Values estimated by a neural network (not first-principles results)

With ML-r2SCAN, we obtain for CaTb2Ni4Ga2 [#38] a rigidity modulus of 35 GPa.